Learned estimates of DFT results for possibly hypothetical materials (not calculations).

ML-r²SCAN run on LiCaMnSiN3 (P-1) (remark: without LO-TO splitting) finished: highest zone-center phonon frequency = 893 cm⁻¹
ML-r2SCAN with HSE06 band edges run on InGa3N4 (Cm), Li on Ga's site (remark: further charges may be stable) finished: transition level above valence band (+1/0) = 0.24 eV
ML-r2SCAN+U run on V3CrLi4O8 (R-3m, #166) finished: formation energy = -2.47 eV per atom
ML-r²SCAN run on a-Al-Mg-Sc-B-O (cation ratio Al:Mg:Sc:B = 53:27:11:9) (remark: a learned potential made the glass) finished: static dielectric constant = 9.3
ML-r2SCAN+rVV10 run on amorphous Al52W27Ba21 oxynitride with 50% N (remark: a learned potential made the glass) finished: density = 5.24 g/cm³
ML-r²SCAN run on Zn3Au2Ni (P4/mmm, #123) finished: formation energy = -0.22 eV per atom
ML-GGA-PBEsol run on PtPd10InY4 (Pmc21, #26), (001) surface finished: work function = 4.20 eV
ML-r2SCAN+rVV10 run on Th2Sr3O5S2 (I4/mmm, #139), (116) surface finished: ionization potential = 3.99 eV